# Predictions of a model fitted to DFT

Compound, Space group, System, Functional, Migration barrier [eV]
CdSe, F4̄3m, "interstitial Se diffusion, path: the easiest", ML-r²SCAN+rVV10 on a learned potential's paths, 0.20
FeTaO₄, P2/c, "migration of the O vacancy, ion charge: -2, path: the easiest", ML-HSE06 on a learned potential's paths, 1.26
ZnCu₂In, Fm3̄m, "interstitial Cu diffusion, path: the easiest", ML-r²SCAN on a learned potential's paths, 0.03
TiNb, P6̄m2, "interstitial Nb diffusion, path: the easiest", ML-r²SCAN on a learned potential's paths, 0.21
Pd₂C, Pnnm, "migration of the Pd vacancy, path: the easiest", ML-r²SCAN on a learned potential's paths, 1.01
Cu₂Se₃, Pmn2₁, "migration of the Se vacancy, path: the easiest", ML-r²SCAN+rVV10 on a learned potential's paths, 0.70
Sr₂Sc₂Te₅, Immm, "migration of the Te vacancy, ion charge: -2, path: the easiest", ML-HSE06 on a learned potential's paths, 1.18
LiMnSe2, Pnnm, "Mn migration by the interstitial mechanism, charge: 3, path: the easiest", ML-HSE06 on a learned potential's paths, 0.66
Sr3ZnTe4, P-43m, "Te migration by the interstitial mechanism, path: the easiest", ML-r²SCAN+rVV10 on a learned potential's paths, 0.40
K₆C₄N₈O₉, Amm2, "interstitial O diffusion, ion charge: 2, path: the easiest", ML-r²SCAN+rVV10 on a learned potential's paths, 0.67
RbHfTl₂InTe₅, Cc, "migration of the Te vacancy, ion charge: -2, path: the easiest", ML-HSE06 on a learned potential's paths, 0.82
Ca₂Hf₇Se₁₆, R3̄, "migration of the Ca vacancy, ion charge: 2, path: the easiest", ML-r²SCAN on a learned potential's paths, 1.23
C₃H₉NOSi, P2₁/c, "migration of the C vacancy, ion charge: 3, path: the easiest", ML-r²SCAN on a learned potential's paths, 1.11
Sr₁₁Si₄O₁₉, I4̄m2, "interstitial O diffusion, ion charge: 2, path: the easiest", ML-HSE06 on a learned potential's paths, 0.84
La₃Mn₂Os₃O₁₄, C2, "migration of the La vacancy, ion charge: 2, path: the easiest", ML-r²SCAN+U on a learned potential's paths, 2.64
Mg₄HfW₂O₁₂, R3̄, "interstitial Hf diffusion, ion charge: 1, path: the easiest", ML-HSE06 on a learned potential's paths, 1.91
SbScS₃, R3c, "migration of the S vacancy, ion charge: -2, path: the easiest", ML-r²SCAN on a learned potential's paths, 0.64
Na₈Y₄GaPb₃I₂₄, R3, "interstitial Na diffusion, ion charge: 1, path: the easiest", ML-HSE06 on a learned potential's paths, 0.48
Ga2SbAs, P-4m2, "Ga migration by the interstitial mechanism, charge: 3, path: the easiest", ML-r²SCAN+rVV10 on a learned potential's paths, 0.59
Ba₃CoCu₂GeS₃₁, I4̄2m, "interstitial Cu diffusion, ion charge: 1, path: the easiest", ML-r²SCAN on a learned potential's paths, 0.46
ZnZr₂F₁₁, C2/c, "migration of the F vacancy, ion charge: -1, path: the easiest", ML-HSE06 on a learned potential's paths, 0.63
Ba₂CuZnO₂Se₂, P3m1, "migration of the Cu vacancy, path: the easiest", ML-r²SCAN on a learned potential's paths, 0.91
ZnAl₂O₄, Fd3̄m, "interstitial Zn diffusion, ion charge: 2, path: the easiest", ML-r²SCAN on a learned potential's paths, 0.30
SnO₂, Pbca, "migration of the O vacancy, ion charge: -2, path: the easiest", ML-HSE06 on a learned potential's paths, 1.02
In3ScSb4, P-43m, "In migration by the interstitial mechanism, charge: 3, path: the easiest", ML-r²SCAN+rVV10 on a learned potential's paths, 0.55
WCo₃Ni₄, I4/mmm, "interstitial Ni diffusion, path: the easiest", ML-r²SCAN on a learned potential's paths, 0.35
Ga2O3, Ia-3, "Ga migration by the vacancy mechanism, charge: 3, path: the easiest", ML-HSE06 on a learned potential's paths, 1.44
Rb2LiFeCl6, Immm, "Cl migration by the vacancy mechanism, charge: -1, path: the easiest", ML-r²SCAN+U+rVV10 on a learned potential's paths, 0.55
CaNb₂O₆, Pbam, "migration of the Ca vacancy, ion charge: 2, path: the easiest", ML-r²SCAN on a learned potential's paths, 2.45
HfZr₆Sc₂Si₂P, P4mm, "interstitial P diffusion, path: the easiest", ML-r²SCAN on a learned potential's paths, 1.51
LiVCu₂O₆, C2/c, "migration of the Li vacancy, ion charge: 1, path: the easiest", ML-HSE06 on a learned potential's paths, 0.88
Cd4S3Se, P-43m, "Cd migration by the vacancy mechanism, charge: 2, path: the easiest", ML-r²SCAN+rVV10 on a learned potential's paths, 0.88